Estimated by a model fitted to DFT

CaF2 [Fm-3m], Ga on Ca's site next to interstitial Mn | ML-predicted DFT-HSE06 (remark: shallow levels aren't counted) | transition level above valence band (+1/0) 6.83 eV
beta-gallium oxide [C2/m], defect pair of a Cu interstitial and Si at the Ga position | estimated DFT-HSE06 (remark: shallow levels aren't counted) | transition level above valence band (+2/0) 3.7 eV
ordered Hf₀.₅Zr₀.₅O₂ [Pc], defect pair of Y at the Zr position and Sc at the Hf position, modeled as an ordered alloy | ML-DFT-HSE06 (remark: shallow levels aren't counted) | transition level above valence band (+2/+1) 0.4 eV
alpha-quartz silica [P3₂21], defect pair of Sc at the Si position and As at the Si position | surrogate DFT-HSE06 (remark: shallow levels aren't counted) | transition level above valence band (0/-2) 5.36 eV